Surrogate-model predictions

crystal; symmetry; system; method; remark; result
alpha-aluminum oxide; -; Ge–Be defect pair (Ge_Al–Be_i); ML-estimated HSE06 hybrid DFT; shallow levels aren't counted; (+/-) transition level above the valence band 6.31 eV
wurtzite gallium nitride; -; As–Ba defect pair (As_Ga–Ba_Ga); ML-predicted HSE06 hybrid DFT; shallow levels aren't counted; (2+/+) double donor level above the valence band 0.35 eV
hafnia; No. 29; Mg–Na defect pair (Mg_Hf–Na_Hf); estimated HSE06 hybrid DFT; shallow levels aren't counted; (-/3-) transition level above the valence band 1.63 eV
C-type scandia; -; Ge–Cr defect pair (Ge_Sc–Cr_i); ML-HSE06 hybrid DFT; shallow levels aren't counted; (2+/+) double donor level above the valence band 3.43 eV
α-quartz SiO2; P3221; Ca on Si's site next to Ge on Si's site; surrogate HSE06 hybrid DFT; shallow levels aren't counted; (0/-) acceptor level above the valence band 2.53 eV
A-lanthana; -; P–H defect pair (P_La–H_i); estimated HSE06 hybrid DFT; shallow levels aren't counted; (-/3-) transition level above the valence band 4.41 eV
diamond cubic silicon; No. 227; Co–Si defect pair (Co_i–Si_i); ML-predicted HSE06 hybrid DFT; shallow levels aren't counted; (+/0) donor level above the valence band 0.56 eV
β-Ga2O3; C2/m; Na on Ga's site next to interstitial O; estimated HSE06 hybrid DFT; shallow levels aren't counted; (2-/4-) transition level above the valence band 3.91 eV